Surrogate-model predictions for real and hypothetical materials (not calculations):

1. CsBePO4 [I-4]: ML-r²SCAN mean electron effective mass 0.49 electron masses
2. monoclinic CeHg3Li2Ra2S8 [C2/m, #12]: ML-r²SCAN mean electron effective mass 34 electron masses
3. tetragonal B12H12K2 [I-42m, #121]: ML-r²SCAN mean electron effective mass 0.66 electron masses
4. orthorhombic C6H8AgNaO5 [Ima2, #46]: ML-r2SCAN+rVV10 mean electron effective mass 2.67 electron masses
5. monoclinic silver cobalt fluoride AgCoF4 [C2/m, #12]: ML-r2SCAN+U mean electron effective mass 12.5 electron masses
6. NaPaOS2 [P63/mmc]: ML-r²SCAN mean electron effective mass 8.0 electron masses
7. monoclinic thallium bismuth plutonium selenide Tl2BiPuSe4 [P2/m, #10]: ML-r2SCAN+rVV10 mean electron effective mass 0.35 electron masses
8. monoclinic cesium potassium actinium fluoride CsK2AcF6 [C2/m, #12]: ML-r²SCAN mean electron effective mass 0.56 electron masses
9. Rb2NiSe2 [Ibam]: ML-r2SCAN+rVV10 mean electron effective mass 3.8 electron masses
10. monoclinic As2CaO8Ti [C2/m, #12]: ML-r²SCAN mean electron effective mass 1.98 electron masses
11. orthorhombic barium yttrium aluminum sulfide Ba2YAlS5 [Cmc2_1, #36]: ML-r2SCAN+rVV10 mean electron effective mass 0.53 electron masses
12. monoclinic F8H2K2S [P2_1/c, #14]: ML-r2SCAN+U mean electron effective mass 4.9 electron masses
13. monoclinic cesium potassium copper arsenide CsKCuAs [P2_1/m, #11]: ML-r2SCAN+rVV10 mean electron effective mass 0.38 electron masses
14. Li9H7NOF2 [C2/c]: ML-r2SCAN+rVV10 mean electron effective mass 1.25 electron masses
15. Sr3LaScO6 [R-3c]: ML-r²SCAN mean electron effective mass 1.62 electron masses
16. orthorhombic barium gallium aluminum telluride Ba2GaAlTe5 [Cmc2_1, #36]: ML-r2SCAN+rVV10 mean electron effective mass 0.31 electron masses